Estimated by a model fitted to DFT

ML-estimated HSE06 predicts that the Li-O pair (Li_i–O_i) in ordered Hf0.5Zr0.5O2 [Pc, #7] (an ordered alloy) has a binding energy Eb (neutral pair from neutral constituents, positive means attraction) of 2.86 eV.
ML-HSE06 predicts that Ca on Hf's site next to Fe on Hf's site in monoclinic HfO2 [P21/c] has a binding energy Eb (Fermi level in the middle of the gap, positive means attraction) of -0.24 eV.
surrogate HSE06 gives the Mg-O pair (Mg_W–O_S) in 2H-WS2 [P6_3/mmc, #194] a binding energy Eb (Mg_W× + O_S× -> (Mg_W–O_S)×, positive means attraction) of 0.88 eV.
surrogate HSE06 predicts that the Ge-O pair (Ge_Al–O_i) in 2H-AlN has a binding energy Eb (neutral pair from neutral constituents, positive means attraction) of 2.18 eV.
ML-HSE06 gives the Ta-O pair (Ta_Si–O_i) in β-Si3N4 [P6_3/m, #176] a binding energy Eb (Ta_Si• + O_i′′ -> (Ta_Si–O_i)′, positive means attraction) of 2.44 eV.
surrogate HSE06 gives Te on N's site next to interstitial Ga in wurtzite GaN [P63mc] a binding energy Eb (Fermi level in the middle of the gap, positive means attraction) of -0.89 eV.
estimated HSE06 predicts that the B-F pair (B_Si–F_i) in 4H-SiC has a binding energy Eb (B_Si′ + F_i• -> (B_Si–F_i)×, positive means attraction) of 1.92 eV.
ML-predicted HSE06 predicts that the Ni-vacancy pair (Ni_Ge–Vac_Ge) in zinc blende Si0.5Ge0.5 (an ordered alloy) has a binding energy Eb (neutral pair from neutral constituents, positive means attraction) of 1.04 eV.
ML-estimated HSE06 gives the K-As pair (K_Al–As_i) in zinc blende AlAs a binding energy Eb (K_Al× + As_i•• -> (K_Al–As_i)••, positive means attraction) of 1.55 eV.
ML-HSE06 gives Be on Ge's site next to Nb on Ge's site in α-quartz GeO2 [P3121] a binding energy Eb (neutral pair from neutral constituents, positive means attraction) of 3.57 eV.
estimated HSE06 gives the Si-Cu pair (Si_Ce–Cu_i) in fluorite CeO2 a binding energy Eb (Si_Ce× + Cu_i× -> (Si_Ce–Cu_i)×, positive means attraction) of 1.21 eV.
ML-predicted HSE06 gives the Lu-Fe pair (Lu_Ti–Fe_i) in rutile TiO2 [P4_2/mnm, #136] a binding energy Eb (neutral pair from neutral constituents, positive means attraction) of 2.95 eV.